A fitted model's guesses for real and hypothetical materials:

formula, symmetry, functional, largest clamped film e31f [C/m²]
RaSrZn2F8, "I-4, #82", ML-DFT (r2SCAN), 0.308
Ag2BiGaTe2Se2, "C2, #5", ML-r2SCAN+rVV10 and r2SCAN, 0.58
Sr3MgHf4S12, Pm, ML-DFT (r2SCAN), 0.282
BaCrTi(PO4)3, "R3c, #161", ML-r2SCAN+U and HSE06, 0.100
Li3VO3S, "R3c, #161", ML-DFT (r2SCAN), 0.169
LaMoBO6, Pmm2, ML-DFT (r2SCAN), 0.85
KHSO3, "P2_12_12_1, #19", ML-DFT (r2SCAN), 0.111
Ta6Ti3Sn2Sb4Rh3, "I-42d, #122", ML-DFT (r2SCAN), 0.68
CaMgS2, I-42d, ML-DFT (r2SCAN), 0.97
Ca14V7Ru3O40, "Pm, #6", ML-r2SCAN+U and HSE06, 0.38
B3GaP4, "P-43m, #215", ML-DFT (r2SCAN), 0.156
SrBeS2, "I-42d, #122", ML-DFT (r2SCAN), 0.87
Na2Sr2(CO3)3, I213, ML-DFT (r2SCAN), 0.155
Sr2SnTe4, Ama2, ML-r2SCAN+rVV10 and r2SCAN, 0.78
SrMn3O6, "R3, #146", ML-r2SCAN+U and HSE06, 0.58
CaMnF6, "R3m, #160", ML-r2SCAN+U and HSE06, 0.128